At the ML-r2SCAN+D3 level, amorphous As10Sb14Te60Se16 (remark: a learned potential made the glass) shows a formation energy E_f of 0.04 eV per atom.
According to ML-r2SCAN+D3, amorphous Ga12Sb10Se56S22 (remark: a learned potential made the glass) has a formation energy E_f of -0.17 eV per atom.
At the ML-r2SCAN level, amorphous Si0.55Mg0.45O1.206N0.23 (remark: a learned potential made the glass) shows a formation energy E_f of -2.60 eV per atom.
At the ML-r2SCAN+D3 level, amorphous Ge15Sb29Te17Se39 (remark: a learned potential made the glass) shows a formation energy E_f of -0.10 eV per atom.
According to ML-r2SCAN, amorphous (SiO2)0.667(La2O3)0.333 (remark: a learned potential made the glass) has a formation energy E_f of -3.37 eV per atom.
At the ML-r2SCAN level, amorphous (Ga2O3)0.91(Ta2O5)0.09 (remark: a learned potential made the glass) shows a formation energy E_f of -2.33 eV per atom.
At the ML-r2SCAN level, amorphous Ta0.73Ca0.27O1.092N0.669 (remark: a learned potential made the glass) shows a formation energy E_f of -2.23 eV per atom.
According to ML-r2SCAN, amorphous Al39Sc32Ta18Si11 oxide (remark: a learned potential made the glass) has a formation energy E_f of -3.23 eV per atom.
According to ML-r2SCAN, amorphous Si0.38Ta0.34Y0.28O1.259N0.514 (remark: a learned potential made the glass) has a formation energy E_f of -2.57 eV per atom.
At the ML-r2SCAN+D3 level, amorphous As28Ga13Te59 (remark: a learned potential made the glass) shows a formation energy E_f of -0.01 eV per atom.
At the ML-r2SCAN level, amorphous Si0.65Y0.3Sc0.05O1.26N0.376 (remark: a learned potential made the glass) shows a formation energy E_f of -2.75 eV per atom.
According to ML-r2SCAN+D3, amorphous Sb20Si8Te65Se7 (remark: a learned potential made the glass) has a formation energy E_f of 0.00 eV per atom.
At the ML-r2SCAN+D3 level, amorphous Sb28Se72 (remark: a learned potential made the glass) shows a formation energy E_f of -0.08 eV per atom.
According to ML-r2SCAN, amorphous Si81Ta16Al3 oxide (remark: a learned potential made the glass) has a formation energy E_f of -2.93 eV per atom.
According to ML-r2SCAN+D3, amorphous Ge21As21Se40S18 (remark: a learned potential made the glass) has a formation energy E_f of -0.12 eV per atom.
According to ML-r2SCAN+D3, amorphous As27Ge26Ga15Se32 (remark: a learned potential made the glass) has a formation energy E_f of -0.16 eV per atom.